Estimates for ideal, clean interfaces

When ScAl$_{3}$(111) [Pm$\bar{3}$m] on Ta$_{4}$AlC$_{3}$(0001) [P6$_{3}$/mmc] is calculated with ML-estimated r2SCAN+rVV10, the interfacial work of separation is 3.78 J/m².
We ran ML-estimated r2SCAN+rVV10 on W(100) [Im$\bar{3}$m] on In(110) [I4/mmm] and found that its interfacial work of separation is 3.53 J/m².
When ScRh$_{3}$(111) [Pm$\bar{3}$m] on SrAg$_{5}$(0001) [P6/mmm] is calculated with ML-estimated r2SCAN+rVV10, the interfacial work of separation is 2.77 J/m².
We ran ML-estimated r2SCAN+rVV10 on Ti$_{3}$AlC(110) [Pm$\bar{3}$m] on NiAs(10$\bar{1}$0) [P6$_{3}$/mmc] and found that its interfacial work of separation is 4.16 J/m².
We ran ML-estimated r2SCAN+rVV10 on Pt(111) on Ti-ended Ti2AlN(0001) (211 MAX structure) (remark: this method has passed no lab check, and failed one on pairs that react) and found that its interfacial work of separation is 6.56 J/m².
When R-3m MoB2(10-11) on Cmcm TiSi2(010) is calculated with ML-estimated r2SCAN+rVV10, the interfacial work of separation is 3.97 J/m².
We ran ML-estimated r2SCAN+rVV10 on I41md NbAs(001) on P42/n Nb3Si(100) and found that its interfacial work of separation is 4.36 J/m².
We ran ML-estimated r2SCAN+rVV10 on PdHg(110) [P4/mmm] on ZnTe(111)B [F$\bar{4}$3m] (remark: this method failed a lab check: work of separation) and found that its interfacial work of separation is 0.92 J/m².
We ran ML-estimated r2SCAN+rVV10 on ZrIr$_{3}$(100) [Pm$\bar{3}$m] on TlCl(110) [Pm$\bar{3}$m] (remark: this method failed a lab check: work of separation) and found that its interfacial work of separation is 1.31 J/m².
When Ce(001) on BaSO4(100) (baryte structure) is calculated with ML-estimated r2SCAN+rVV10 (remark: this method failed a lab check: a work of adhesion's change between two substrates), the interfacial work of separation is 0.89 J/m².
When PdCoO$_{2}$(01$\bar{1}$2) [R$\bar{3}$m] on Ni$_{2}$Si(100) [Pnma] is calculated with ML-estimated r2SCAN+rVV10, the interfacial work of separation is 2.31 J/m².
We ran ML-estimated r2SCAN+rVV10 on Y$_{2}$C$_{3}$(100) [I$\bar{4}$3d] on AlInAs$_{2}$(001) [P$\bar{4}$m2] [zincblende (100)] (remark: this method failed a lab check: work of separation) and found that its interfacial work of separation is 1.96 J/m².